compound	method	remark	work of separation [J/m²]
TaC (100)/NdZn (110) junction	ML-r2SCAN+rVV10	this method failed a lab check	2.25
LaYO$_3$ (110)/CuGaO$_2$ (01$\bar{1}$2) junction	ML-r2SCAN+rVV10	this method failed a lab check	1.25
NiSi$_2$ (110)/TiO$_2$ (112) [I4$_1$/amd] junction	ML-r2SCAN+rVV10	this method failed a lab check	0.85
Gd$_2$O$_3$ (110)/CoF$_2$ (100) junction	ML-r2SCAN+rVV10	this method failed a lab check	1.19
SrHg (100)/CaCN$_2$ (01$\bar{1}$2) junction	ML-r2SCAN+rVV10	this method failed a lab check	0.50
MnPt (110)/AlAs (110) junction	ML-r2SCAN+rVV10	this method failed a lab check	2.09
Na$_2$O (110)/tetragonal HfO$_2$ (001) junction	ML-r2SCAN+rVV10	this method failed a lab check	1.50
NiGe (101)/TaSi$_2$ (0001) junction	ML-r2SCAN+rVV10	this method failed a lab check	3.53
Co$_2$MnGe (100)/RuSe$_2$ (100) junction	ML-r2SCAN+rVV10	this method failed a lab check	2.63
K$_2$S$_3$ (010)/Au (110) junction, fit 3	ML-r2SCAN+rVV10	this method failed a lab check	1.08
SrNiF$_6$ (11$\bar{2}$0)/ZnSe$_2$ (100) junction	ML-r2SCAN+rVV10	this method failed a lab check	0.68
HgF$_2$ (100)/WC (10$\bar{1}$0) junction	ML-r2SCAN+rVV10	this method failed a lab check	2.05
Sb$_2$Te$_3$ (0001)/NbIr$_3$ (100) junction, fit 2	ML-r2SCAN+rVV10	this method failed a lab check	2.53
CuInSe$_2$ (110)/NaCl (100) junction	ML-r2SCAN+rVV10	this method failed a lab check	0.25
TiB (001)/CaBr$_2$ (110) junction	ML-r2SCAN+rVV10	this method failed a lab check	0.77
CaO (100)/CaS (100) junction	ML-r2SCAN+rVV10	this method failed a lab check	0.53
FeAl$_6$ (001)/AgGaTe$_2$ (101) junction	ML-r2SCAN+rVV10	this method failed a lab check	1.28
La$_2$Hf$_2$O$_7$ (110)/InP (110) junction	ML-r2SCAN+rVV10	this method failed a lab check	0.59
Ga$_7$Te$_{10}$ (01$\bar{1}$2)/trigonal GeO$_2$ (01$\bar{1}$1) junction, fit 2	ML-r2SCAN+rVV10	this method failed a lab check	1.19
tetragonal ZrO$_2$ (001)/BP (100) junction	ML-r2SCAN+rVV10	this method failed a lab check	1.83
YAg (110)/monoclinic MoO$_2$ (10$\bar{1}$) junction, fit 2	ML-r2SCAN+rVV10	this method failed a lab check	2.83
I4/mmm BaO2(001) on R-3 MnTiO3(01-12)	ML-r2SCAN+rVV10	this method failed a lab check	0.99
Mg$_2$Ge (111)/AlSb (110) junction	ML-r2SCAN+rVV10	this method failed a lab check	0.70
Fd-3m TiW(110) [bcc (110)] on Fm-3m PbSe(110)	ML-r2SCAN+rVV10	this method failed a lab check	2.46